## PdCdCsF6 in Imma, #74
ML-HSE06 results
estimated band gap: 2.5 eV

## Ta2Al2TeO7 in Cc
ML-HSE06 results
estimated band gap: 2.2 eV

## Cs6Pu2AlGa3O12 in C2/m
ML-HSE06 results
estimated band gap: 2.5 eV

## Ti3Zn2Mg2O10 in C2/c, #15
ML-HSE06 results
estimated band gap: 4.3 eV

## InSc2IO8 in Cmmm, #65
ML-GW (G₀W₀@r2SCAN) results
estimated band gap: 3.9 eV

## LaLiCl4 in I4_1/a, #88
ML-HSE06 results
estimated band gap: 6.1 eV

## EuNaBr4 in C2/m, #12
ML-HSE06 results
estimated band gap: 1.2 eV

## Rb2AgI2F2 in I4/mmm
ML-HSE06 results
estimated band gap: 0.0 eV

## ZrY2O5 in P-1, #2
ML-HSE06 results
estimated band gap: 5.4 eV

## ZrCrCuSe4 in Imma, #74
ML-HSE06 results
estimated band gap: 0.5 eV

## SbAg6F12 in R-3, #148
ML-HSE06 results
estimated band gap: 0.0 eV

## CrKTe2 in Fd-3m, #227
ML-HSE06 results
estimated band gap: 0.5 eV

## Mn3NiAs3P3Se2O24 in I4mm
ML-HSE06 results
estimated band gap: 2.3 eV

## ordered MgTe0.5S0.5 in Cccm, #66
ML-HSE06 results
estimated band gap: 2.9 eV

## VHfSr2O6 in C2/m, #12
ML-HSE06 results
estimated band gap: 2.4 eV

## I32Ge16Se15S in P-4, #81
ML-HSEsol results
estimated band gap: 2.2 eV

## RbGa3Te4 in P2/m
ML-HSE06 results
estimated band gap: 1.4 eV

## GaRhLa2O6 in Pmma, #51
ML-HSE06 results
estimated band gap: 2.8 eV

## Rb2Ga7Te in R3c
ML-HSE06 results
estimated band gap: 0.0 eV

## Cr8Fe3CuSe16 in Cm, #8
ML-HSE06 results
estimated band gap: 0.5 eV

## TaSbAs2P2O12 in R3
ML-HSE06 results
estimated band gap: 4.7 eV

## Sc3CO2 in Immm, #71
ML-GW (G₀W₀@HSE06) results
estimated band gap: 0.2 eV

## ordered CdTe0.8Se0.2 in Imm2, #44
ML-HSE06 results
estimated band gap: 1.4 eV

## SnCuSiP3 in Cc, #9
ML-HSE06 with spin-orbit coupling results
estimated band gap: 0.7 eV